Machine-learning estimates, not calculations

We ran ML-r2SCAN+rVV10 on C2/c GdNbO4(010) on I4/mmm Ca2ZnN2(110) and found that its ideal work of separation is 0.67 J m-2.
When hexagonal Nb4AlC3 (0001) grown on cubic Ir (100) is calculated with ML-r2SCAN+rVV10, the ideal work of separation is 6.66 J m-2.
We ran ML-r2SCAN+rVV10 on La(111) on CaO(110) (rock salt structure) (remark: this method failed a lab check: a work of adhesion's change between two substrates) and found that its ideal work of separation is 1.68 J m-2.
We ran ML-r2SCAN+rVV10 on Im-3m W(111) on R-3m CdCl2(0001) (remark: this method failed a lab check: work of separation) and found that its ideal work of separation is 0.49 J m-2.
We ran ML-r2SCAN+rVV10 on tetragonal Ti5Si4 (001) grown on half-Heusler YPtSb (100) (remark: this method failed a lab check: work of separation) and found that its ideal work of separation is 2.83 J m-2.
We ran ML-r2SCAN+rVV10 on cubic PbTe (100) grown on cubic FeSi (110) and found that its ideal work of separation is 1.1 J m-2.
When Pm-3n Cr3Si(100) on Pm-3m YMg(111) is calculated with ML-r2SCAN+rVV10, the ideal work of separation is 2.88 J m-2.
When tetragonal CdZnTe2 (100) [zincblende (110)] grown on cubic SiC2N4 (100) is calculated with ML-r2SCAN+rVV10, the ideal work of separation is 1.01 J m-2.
We ran ML-r2SCAN+rVV10 on body-centered tetragonal In (110) grown on rhombohedral BaSnF6 (10-10) (remark: this method failed a lab check: work of separation) and found that its ideal work of separation is 0.25 J m-2.
When hexagonal Ti5Si3 (10-10) grown on rhombohedral NaHF2 (01-12) is calculated with ML-r2SCAN+rVV10 (remark: this method failed a lab check: work of separation), the ideal work of separation is 1.1 J m-2.
We ran ML-r2SCAN+rVV10 on Fm-3m LaMg3(110) on F-43m GaP(110) (remark: this method failed a lab check: work of separation) and found that its ideal work of separation is 1.86 J m-2.
When hexagonal TaSi2 (0001) grown on zinc-blende BeTe (100) is calculated with ML-r2SCAN+rVV10 (remark: this method failed a lab check: work of separation), the ideal work of separation is 1.71 J m-2.